Estimated by a model fitted to DFT

| crystal | symmetry | case | theory | remark | result |
|---|---|---|---|---|---|
| copper oxide Cu2O | Pn-3m, #224 | nearest-neighbor Cl_O–Ba_Cu pair | estimated HSE06 | - | binding energy (positive if they attract) (Fermi level at the conduction band's bottom) 0.71 eV |
| cubic Y2O3 | - | nearest-neighbor Ga_Y–Al_Y pair | ML-predicted HSE06 | shallow levels aren't counted | transition level above valence band (+1/0) 1.04 eV |
| hafnium zirconium oxide HfZrO4 | Pc, #7 | nearest-neighbor Sb_Zr–Re_Hf pair, chemically ordered alloy | ML-HSE06 | - | binding energy (positive if they attract) (Re_Hf(+3) + Sb_Zr(+1) → Re_Hf–Sb_Zr(+4)) -0.17 eV |
| HfO2 | Pca21 | As on Hf's site next to Sr on Hf's site | ML-predicted HSE06 | - | binding energy (positive if they attract) (between neutral defects) 3.25 eV |